According to ML-r2SCAN, KGd3O2NI3 (#69) has an electronic permittivity of 4.4. At the ML-HSE06 level, BiFeO3 (C2/c) shows an electronic permittivity of 6.2. According to ML-r2SCANh, Mg2Al6ZnGe3As12 (#121) has an electronic permittivity of 9. According to ML-r2SCAN, YScSi2O7 (#2) has an electronic permittivity by r2SCAN of 3.3. According to ML-HSE06, MnAl4ZnBi2Se11 (P-1) has an electronic permittivity of 6.8. According to ML-r2SCAN and HSE06, Li4ZnFeGe2S8 (#38) has an electronic permittivity of 4.5. According to ML-r2SCAN, Li3TlF6 (#146) has an electronic permittivity by r2SCAN of 2.4. According to ML-r2SCANh, Al7Ga5As9P3 (Pm) has an electronic permittivity of 9.